Properties predicted by machine learning for real and hypothetical materials (not calculations)

Formula	Space group	Theory	Daylight through a 10 nm film [%]
YMg2Cu2	I4/mmm	ML-r2SCAN	37.2
HfTi2YN4	P2/m	ML-r2SCAN	72.6
MgPd4GaTi2	R-3m	ML-r2SCAN	32.1
Cd6Se2F	C2/m	ML-r2SCAN	30.7
Nb3Sr	P4/mmm	ML-r2SCAN	26.0
PdZnBi	Cmcm	ML-r2SCAN	21.3
SrBi	P6_3/mmc	ML-r2SCAN+rVV10	67.4
Nd2O3Ge5	Ibam	ML-r2SCAN	31.1
AuCo3	Cmmm	ML-r2SCAN	23.2
ordered In2.5Al0.5O2	I4	ML-r2SCAN	33.3
SrAg3Co4O12	Im-3	ML-r2SCAN+U	45.4
TiWP	P-62m	ML-r2SCAN	12.9
La3MgFe3	Cmcm	ML-r2SCAN	21.7
BaGe2	P6/mmm	ML-r2SCAN	44.6
Lu2Ni3Si5	Ibam	ML-r2SCAN	24.8
Ta14VSn	Cmmm	ML-r2SCAN	27.8
Mg2AgAu5	Pbam	ML-r2SCAN	40.4
Ca2InN	Cmcm	ML-r2SCAN+rVV10	37.3
Co4Ni8Ir9C15	C2/m	ML-r2SCAN	24.4
La2HfPt4Fe3	P-4m2	ML-r2SCAN	26.8
Ir4PtSr2Sn	P4/mmm	ML-r2SCAN	24.7
Mn2NiCuSb2	R3m	ML-r2SCAN	29.8
LaMg4Ir	P-62m	ML-r2SCAN	32.3
Fe8Co2AgAu	P4/mmm	ML-r2SCAN	24.5
La3IrGa3Pd2	P-62m	ML-r2SCAN	29.3
Ba3Rh2Ge4	C2/m	ML-r2SCAN	38.4
Fe4In3	I4/mmm	ML-r2SCAN	22.8
SmCoGa4	Cmcm	ML-r2SCAN	17.9
Y2Si	P-62m	ML-r2SCAN	25.7
RhNiSi2	Cmcm	ML-r2SCAN	25.3
Sr2Rh3Ir2B4	Cmmm	ML-r2SCAN	30.0
CaAl3Ni3Ag2	Cmcm	ML-r2SCAN	30.9